Machine-learning estimates, not calculations

| crystal | space group | case | theory | result |
|---|---|---|---|---|
| 4H-carborundum | - | complex of an interstitial Co atom and vanadium replacing Si | estimated HSE06 hybrid DFT | binding energy (positive means attraction) for (vanadium_Si-Co_i)^{+1} formed from vanadium_Si^{0} + Co_i^{+1} 0.77 eV |
| monoclinic Ga2O3 | - | single Be interstitial directly beside the Y_Ga substitutional defect | estimated HSE06 | binding energy (positive if they attract) (Y_Ga(0) + Be_i(0) → Y_Ga–Be_i(0)) 0.21 eV |
| c-Si | - | extra, interstitial Fe atom beside an extra, interstitial Cl atom | ML-estimated HSE06 | charge-conserving binding energy for Cl_i(+1) + Fe_i(0) → Cl_i–Fe_i(+1) 0.61 eV |
| zinc-blende CdTe | F-43m | Br on Te's site next to Fe on Cd's site | estimated HSE06 | E_B (neutral) 0.21 eV |